* amorphous Si0.64C0.09N0.19H0.08 (ρ = 2.586 g/cm³): ML-r2SCAN+rVV10 (remark: a learned potential made the glass) modulus of elasticity 159 GPa
* amorphous SiO2-B2O3-ZrO2 (molar ratio 59.9:19.8:20.4): ML-r2SCAN+rVV10 (remark: a learned potential made the glass) modulus of elasticity 53 GPa
* amorphous Sn77Ge18Zn5 oxide: ML-r2SCAN+rVV10 (remark: a learned potential made the glass) modulus of elasticity 115 GPa
* amorphous In0.44Al0.28B0.17Zr0.11O0.89N0.44: ML-r2SCAN+rVV10 (remark: a learned potential made the glass) modulus of elasticity 115 GPa
* amorphous P49Co36Ta15: ML-r2SCAN meta-GGA (remark: a learned potential made the glass; the modulus is about 15% above a fully relaxed glass's) modulus of elasticity 159 GPa
* amorphous Si72Ta21B7 oxide: ML-r2SCAN+rVV10 (remark: a learned potential made the glass) modulus of elasticity 63 GPa
* amorphous B2O3-Al2O3-TiO2 (molar ratio 48.6:34.9:16.5): ML-r2SCAN+rVV10 (remark: a learned potential made the glass) modulus of elasticity 78 GPa
* amorphous Al81B19: ML-r2SCAN meta-GGA (remark: a learned potential made the glass; the modulus is about 15% above a fully relaxed glass's) modulus of elasticity 95 GPa